Neural-network predictions for materials that may not exist

Task: estimate the ML-r2SCAN+rVV10 result for Ca3GeSe2S2 in Pmn21.
Answer: compression modulus 54 GPa

Q: What does ML-HSE06 with spin–orbit coupling give for In0.25Al0.75P/In0.4375Al0.5625As0.1875P0.8125 on AlP0.875Sb0.125(110) (remark: this method failed a lab check)?
A: The valence band offset Ev(In₀.₂₅Al₀.₇₅P) − Ev(In₀.₄₃₇₅Al₀.₅₆₂₅As₀.₁₈₇₅P₀.₈₁₂₅) is -0.33 eV.

Q: What does ML-r2SCAN give for the ReSi/3C-SiC(110) interface?
A: The areal energy density of the interface is 2.40 J m⁻².

Q: What does ML-r2SCAN give for crystalline AgNb on top of ZrO₂, with 7 interfacial O atoms per nm² (remark: a learned potential made the glass)?
A: The rigid work of separation is 3.24 J m⁻².

Task: estimate the ML-r2SCAN result for Sr2Pb2LuCu3O8 in P4/mmm.
Answer: hole mass 0.62 m0

Q: What does ML-DD-RSH-CAM with spin-orbit coupling give for PbBeSiO4 in Cm?
A: The predicted Eg is 5.79 eV.

Q: What does ML-HSE06 with spin–orbit coupling give for Zn0.0625Cd0.9375Se/In0.4375Al0.1875Ga0.375As0.875Sb0.125 on InP(001) (remark: this method failed a lab check)?
A: The valence band offset Ev(Zn₀.₀₆₂₅Cd₀.₉₃₇₅Se) − Ev(In₀.₄₃₇₅Al₀.₁₈₇₅Ga₀.₃₇₅As₀.₈₇₅Sb₀.₁₂₅) is -0.81 eV.

Q: What does ML-r2SCAN give for AuCu₂Mg₃Rh₃Sc₃ in I-4, tetragonal?
A: The E_f is -0.57 eV/atom.

Q: What does ML-r2SCAN+rVV10 give for AuBr₄K₅ in C2/m, monoclinic?
A: The electron effective mass m* is 0.85 m0.

Q: What does ML-r2SCAN+D4 give for an As₂Bi₄Se₃(0001) slab in P-3m1, trigonal?
A: The surface energy σ is 0.11 J m⁻².

Q: What does ML-r2SCAN with hybrid band edges give for Pa₀.₆Ge₀.₄O₂.₃ deposited on 4H-SiC (remark: a learned potential made the glass; this method failed a lab check)?
A: The conduction band offset (CBO, Pa₀.₆Ge₀.₄O₂.₃ relative to 4H-SiC) is 0.60 eV.

Task: estimate the ML-PBE0 result for CrMgSe₄ in I4₁/a, tetragonal.
Answer: ε∞ 9.9